Estimated by a model fitted to DFT

Within surrogate HSE06, the nearest-neighbour pair of the Li interstitial and F substituting for O in monoclinic HfO2 (space group P21/c) is found to have a binding energy (positive if they attract) (F_O(+1) + Li_i(+1) → F_O–Li_i(+2)) of -0.19 eV.

Within ML-predicted HSE06, Sc substituting for Al next to a single Lu atom replacing Al in θ-Al2O3 is found to have a Fermi-level-dependent binding energy at the conduction band's bottom of 0.03 eV.

Pd on C's site next to vanadium (V, which isn't a vacancy) on C's site in 4H-SiC (space group P63mc) was studied in ML-estimated HSE06, where its Eb (> 0 is attractive) for Fermi energy at mid-gap equals 0.77 eV.

Within ML-HSE06, a nearest-neighbor pair of interstitial O and a missing N atom in wurtzite GaN is found to have a binding energy associated with v_N(+2) + O_i(0) → v_N–O_i(+2) of 1.69 eV.